Estimates from a network trained on simulations for real and hypothetical materials (not simulated directly):

SrHoO3 in No. 221, neutral O monovacancy (V_O), O-rich / ML-r²SCAN+U / formation energy: -0.4 eV
Y4CN in C2/m, neutral N vacancy, N-rich / ML-r²SCAN / formation energy: 4.3 eV
Tl3Cu3V2S8 in C2, neutral S vacancy, S-rich / ML-r²SCAN / formation energy: 2.6 eV
CaMg2N2 in P-3m1, neutral Ca vacancy, Ca-rich / ML-r²SCAN / formation energy: 5.7 eV
ScOsB4 in No. 55, neutral Sc monovacancy (V_Sc), Sc-rich / ML-r²SCAN / formation energy: 4.3 eV
Sc4Cd7Ge6 in Im-3m, neutral Ge vacancy, Ge-rich / ML-r²SCAN / formation energy: 0.2 eV
DyCrO3 in No. 62, neutral O monovacancy (V_O), O-rich / ML-r²SCAN / formation energy: 5.9 eV
Mn2IrO4(O2) in Pm, neutral O vacancy, O-rich / ML-r²SCAN / formation energy: 2.6 eV
Sr4In6O13 in No. 86, neutral O monovacancy (V_O), O-rich / ML-r²SCAN / formation energy: 3.9 eV
PbMgNiF6 in P-31c, neutral F vacancy, F-rich / ML-r²SCAN+U / formation energy: 5.9 eV
CaScPt in No. 129, neutral Ca monovacancy (V_Ca), Ca-rich / ML-r²SCAN / formation energy: 1.8 eV
Cu4SnP10 in No. 160, neutral Cu monovacancy (V_Cu), Cu-rich / ML-r²SCAN / formation energy: 1.3 eV
Y2Cd5O8 in No. 71, neutral Cd monovacancy (V_Cd), Cd-rich / ML-r²SCAN+U / formation energy: 4.6 eV
VW2 in No. 71, neutral vanadium monovacancy (v_V), V-rich / ML-r²SCAN / formation energy: 3.7 eV
MgS in No. 216, neutral S monovacancy (V_S), S-rich / ML-r²SCAN+rVV10 / formation energy: 4.9 eV
ordered Ga0.25Al0.75P in No. 8, neutral Al monovacancy (V_Al), Al-rich / ML-r²SCAN / formation energy: 5.4 eV
WV2O7 in No. 1, neutral O monovacancy (v_O), O-rich / ML-r²SCAN / formation energy: 3.0 eV
Y5Ir13 in No. 187, neutral Ir monovacancy (V_Ir), Ir-rich / ML-r²SCAN / formation energy: 0.6 eV
Nb4N3 in I4/mmm, neutral Nb vacancy, Nb-rich / ML-r²SCAN / formation energy: 1.5 eV
Rh3La3H8 in No. 12, neutral H monovacancy (V_H), H-rich / ML-r²SCAN / formation energy: 0.6 eV
Ag2HgSnTe3S in Cm, neutral Ag vacancy, Ag-rich / ML-r²SCAN+rVV10 / formation energy: 0.3 eV
Ba2Ge2Te in No. 122, neutral Te monovacancy (V_Te), Te-rich / ML-r²SCAN+rVV10 / formation energy: 3.8 eV
Sc3CsSe2 in No. 12, neutral Se monovacancy (V_Se), Se-rich / ML-r²SCAN / formation energy: 4.5 eV
ZnCoAl4O8 in No. 216, neutral O monovacancy (V_O), O-rich / ML-r²SCAN+U / formation energy: 6.4 eV